Machine-learning estimates, not calculations

diamond cubic Si [Fd-3m], As on Si's site next to interstitial Co by surrogate HSE (remark: shallow levels aren't counted) -> double donor level (2+/+) below E_c 0.48 eV
β-Ga2O3 [C2/m], Nb on Ga's site next to Si on Ga's site by ML-predicted HSE (remark: shallow levels aren't counted) -> triple donor level (3+/2+) below E_c 1.61 eV
quartz (silicon(IV) oxide) [P3_221], Na_Si–Hf_Si by ML-HSE (remark: shallow levels aren't counted) -> triple acceptor level (2−/3−) below E_c 3.51 eV
hafnium zirconate [Pc], Ta_Zr–Br_O, alloy with ordered site occupancy by estimated HSE (remark: shallow levels aren't counted) -> acceptor level (0/−) below E_c 0.73 eV